| Crystal | Symmetry | Functional | Strongest infrared line's intensity [km/mol] |
|---|---|---|---|
| monoclinic Cd2Cr2GeO8Si | No. 8 | ML-r²SCAN+U and HSE06 | 1209 |
| Ca7SiN6 | Pbcn | ML-r2SCAN meta-GGA | 1674 |
| Ba2Lu2O5 | Ima2 | ML-r2SCAN meta-GGA | 1122 |
| orthorhombic BeF4H4NNa | No. 33 | ML-r2SCAN meta-GGA | 1025 |
| orthorhombic Cd2MgSSe2 | No. 36 | ML-r²SCAN+rVV10 and r²SCAN | 272 |
| orthorhombic BNiO4Sc | No. 26 | ML-r²SCAN+U and HSE06 | 1324 |
| monoclinic CaF12Sb2 | No. 5 | ML-r²SCAN+rVV10 and r²SCAN | 440 |
| triclinic CdC5ONH5F2 | No. 2 | ML-r²SCAN+rVV10 and r²SCAN | 798 |
| orthorhombic As4Ca3Ga2 | No. 58 | ML-r²SCAN+rVV10 and r²SCAN | 671 |
| tetragonal F4RaSn | No. 129 | ML-r²SCAN+rVV10 and r²SCAN | 593 |
| Sr2PO4 | I4/mmm | ML-PBEsol+U | 2218 |
| monoclinic GeN2Na2 | No. 12 | ML-r2SCAN meta-GGA | 729 |
| SnBe3O4 | I-42m | ML-r2SCAN meta-GGA | 2189 |
| monoclinic BaC3O14Sc4Zn | No. 15 | ML-r²SCAN and HSE06 | 4516 |
| monoclinic O6SrWZn2 | No. 14 | ML-r2SCAN meta-GGA | 1237 |
| monoclinic Fr4Ga2Li6O11Sb2 | No. 4 | ML-r2SCAN meta-GGA | 1445 |
| orthorhombic S3SrTe | No. 62 | ML-r²SCAN+rVV10 and r²SCAN | 415 |
| rhombohedral AlKNa2P2 | No. 146 | ML-r2SCAN meta-GGA | 830 |
| rhombohedral AgRhS2 | No. 166 | ML-r2SCAN meta-GGA | 47 |
| tetragonal AlIrLa2O6 | No. 119 | ML-r²SCAN+U and HSE06 | 2183 |
| Ba4TeSe3 | P2/c | ML-r²SCAN+rVV10 and r²SCAN | 306 |
| orthorhombic Ba2P2Zn | No. 36 | ML-r2SCAN meta-GGA | 635 |
| Ca2TlSbO6 | P21/c | ML-r²SCAN+U and HSE06 | 941 |